Q: What does ML-r²SCAN+rVV10 with HSE06 band edges give for Rh(111) on Sr2TiO4(001) (K2NiF4 structure)?
A: The n-type barrier height is 1.08 eV.

Task: estimate the ML-DFT (r2SCAN) result for the ScRh–Si(111) interface, with Al segregated at the interface.
Answer: interfacial energy 0.21 J/m2

Q: What does ML-DFT (r2SCAN) give for Sr5Ti2Ga4Pt9 [Cmmm]?
A: The enthalpy of formation is -0.92 eV per atom.

Q: What does ML-r²SCAN+rVV10 give for the Zn(0001)/1L-antimonene contact?
A: The unrelaxed work of adhesion is 0.47 J/m2.